Estimates, from a fitted model

Columns: ML-estimated thermal conductivity κ [W/(cm K)]; ML-estimated bulk modulus K [GPa]; ML-estimated hardness [GPa]; ML-estimated volume per atom [Å³]
RbLiCl2 = 0.013 20.3 0.264 26.7
BaK2Se2 = 0.022 23.2 0.56 36.5
V4SnS4 = 0.026 86 4.19 16.48
Gd3TaO7 = 0.012 142 8.2 13.66
PbZr0.119Hf0.021Ti0.56Pd0.3O3 (#99) = 0.016 84 4.40 13.40
NbGeCo = 0.074 204 9.4 14.12
ErSbPd = 0.027 100 4.79 22.6
Zn2Cd16In3Ag3O24 = 0.030 133 4.75 13.93